- monoclinic Y3CS2 [C2/m, No. 12]: ML-r²SCAN Debye temperature T_D 480 K
- tetragonal Ir3Ag [I4/mmm, No. 139]: ML-r²SCAN energy gain of the FM state over the most stable alternative spin configuration 2 meV per magnetic atom
- CdZnSe2 [P3m1], Se vacancy, in the growth that favours it most: ML-r²SCAN+rVV10 with HSE06 band edges (remark: further charges may be stable) formation energy at the VBM for charge state +2 -0.4 eV
- tetragonal KAlF4(001)/cubic PbSe(100) interface: ML-r²SCAN+rVV10 interfacial dipole shift -0.5 eV
- hexagonal CdPdLa [P-62m, No. 189]: ML-r²SCAN imaginary dielectric function ε_2 (interband only) at 0.5 eV 87
- Sc5CoAg2 [Pbam]: ML-r²SCAN imaginary dielectric function ε_2 (interband only) at 2 eV 15
- rhombohedral PaOSeCl [R3m, No. 160]: ML-r²SCAN+rVV10 effective hole mass for density of states calculations 2.7 m_0
- trigonal Mg10C9N18Cl2 [P-3m1, No. 164]: ML-r²SCAN+rVV10 volume 12 Å³ per atom